Rough figures, taken from calculations and perturbed at random

Task: estimate the approximate HSE06 result for the V_{Mg}–Li_{Mg} center in MgO [Fm-3m] (remark: the host may rearrange around Li_Mg–v_Mg(+1)).
Answer: (+1/0) level relative to the valence band maximum 0.48 eV

Q: What does approximate HSE06 give for Ge on Zr's site in monoclinic ZrO2 [P21/c]?
A: The (0/-2) level relative to the valence band maximum is 3.16 eV.